Throughout this document, values are a machine-learned model's estimates of what the named functional would produce, not calculations or measurements. Some random noise has been added.

Modelling one Hf atom in an interstitial position at the plane of contact between W and Si(111) (remark: an idealized interface) with ML-predicted DFT-r2SCAN, one finds that the interface segregation energy (referenced to the dopant inside the semiconductor, negative if the best interface site attracts it) is about -2.5 eV.
The predicted best-site segregation energy for Cu at an interstitial site at the junction of Ta3Sn and Si(110) (remark: an idealized interface), using ML-predicted DFT-r2SCAN, is -2.5 eV.
The ML-predicted DFT-r2SCAN data give the segregation energy (minimum dopant energy over interface sites minus its energy within the semiconductor) for the H interstitial placed at the Ta2Ni-on-Si(001) interface (remark: an idealized interface) as -1.4 eV.
System: an interstitial Fe atom sitting between the Re film and the SiGe(110) surface (remark: an idealized interface); functional: ML-predicted DFT-r2SCAN; dopant segregation energy: about -2.61 eV.
The ML-predicted DFT-r2SCAN prediction for the dopant segregation energy (best interface site relative to the semiconductor interior, negative if the interface is preferred) of Se at a site normally held by Si at the junction of Zr2Si (relaxed from COD 2310931) and Si(111) (remark: an idealized interface) is -1.9 eV.
In this work, the dopant segregation energy for the Zn_i defect at the interface of W on Si(111) (remark: an idealized interface) at the ML-predicted DFT-r2SCAN level is -1.5 eV.
The ML-predicted DFT-r2SCAN number for the segregation energy (final minus initial energy as the dopant leaves the semiconductor interior for the best interface site) of Ga on the Si sublattice at the interface between Mo3Ga and Si(111) (remark: an idealized interface) is -0.9 eV.
Q: What is the ML-predicted DFT-r2SCAN segregation energy per atom (most stable interface position minus a position inside the semiconductor) for the W_i defect in the interfacial region of CoSi/Si(110) (remark: an idealized interface)? A: -3.72 eV.
Within the ML-predicted DFT-r2SCAN approximation, the interface segregation energy (lowest-energy interface site minus semiconductor bulk site) for an interstitial Zn atom sitting between the a-In0.8Nb0.2O1.7 film and the Si(001) surface (remark: an idealized interface; a learned potential made the glass) takes the value -1.5 eV.
